Predictions of a model fitted to DFT for real and hypothetical materials (not simulated directly).

Mg2CaSr3Ba2Ge4O16 in P3m1 | ML-DFT-r2SCAN | stiffness matrix element C11 202 GPa
C14H14CuN8O12 in P-1 | ML-r2SCAN+rVV10 | stiffness matrix element C11 30 GPa